Output of a DFT surrogate for materials that may not exist (not calculations).

| Formula | Space group | Case | Theory | Remark | Result |
|---|---|---|---|---|---|
| LiTaCo2 | No. 194 | H_i | an ML model of the study of a defect (r²SCAN+rVV10, against HSE06's band edges) | further charges may be stable | defect's formation energy in mid-gap, under the growth that favours it 0.9 eV |
| KBiP2S6 | No. 146 | K_i, growth conditions giving the lowest defect formation energy | ML-r²SCAN+rVV10 with HSE06 band edges | further charges may be stable | formation energy with Fermi level in mid gap 1.3 eV |
| CdZn3Te4 | P-43m | interstitial H, in the growth that favours it most | ML-r²SCAN+rVV10 with HSE06 band edges | further charges may be stable | formation energy with Fermi level in mid gap 2.1 eV |
| Y4Ga2O9 | No. 1 | Si_Ga | an ML model of the study of a defect (r²SCAN, against HSE06's band edges) | further charges may be stable | defect's formation energy in mid-gap, under the growth that favours it -0.8 eV |
| K3Al2As3 | P21/m | Ca on K's site, in the growth that favours it most | ML-r²SCAN+rVV10 with HSE06 band edges | further charges may be stable | formation energy with Fermi level in mid gap 0.6 eV |
| LiSr2AsSe | No. 194 | V_Se, growth conditions giving the lowest defect formation energy | ML-r²SCAN with HSE06 band edges | further charges may be stable | formation energy with Fermi level in mid gap 0.4 eV |
| copper aluminum oxide (CuAlO2) | No. 194 | Co_Cu, growth conditions giving the lowest defect formation energy | ML-r²SCAN with HSE06 band edges | further charges may be stable | formation energy with Fermi level in mid gap 1.6 eV |
| InSiTe3 | P-31m | interstitial S | an ML model of the study of a defect (r²SCAN+rVV10, against HSE06's band edges) | further charges may be stable | defect's formation energy in mid-gap, under the growth that favours it 1.6 eV |
| AgPaSiO5 | No. 15 | V_O, growth conditions giving the lowest defect formation energy | ML-r²SCAN with HSE06 band edges | further charges may be stable | formation energy with Fermi level in mid gap 3.5 eV |
| RbCdZrF7 | No. 63 | Cu_i, growth conditions giving the lowest defect formation energy | ML-r²SCAN with HSE06 band edges | further charges may be stable | formation energy with Fermi level in mid gap 1.0 eV |
| tellurium trioxide (TeO3) | No. 12 | F_Te, growth conditions giving the lowest defect formation energy | ML-r²SCAN with HSE06 band edges | further charges may be stable | formation energy with Fermi level in mid gap 6.7 eV |
| magnesium titanate (MgTiO3) | No. 148 | Ni_Mg, growth conditions giving the lowest defect formation energy | ML-r²SCAN with HSE06 band edges | further charges may be stable | formation energy with Fermi level in mid gap 0.0 eV |